Surrogate-model predictions

| compound | symmetry | system | functional | remark | result |
|---|---|---|---|---|---|
| α-Al2O3 | - | Zn_Al-Na_i complex | ML-estimated HSE06 | shallow levels aren't counted | 0/-2 level below the conduction band minimum 0.27 eV |
| 4H-SiC | P63mc | substitutional Bi on the Si site as a nearest neighbour of Si on the C sublattice | ML-HSE06 | - | binding energy for Bi_Si(+1) + Si_C(0) → Bi_Si–Si_C(+1) 0.16 eV |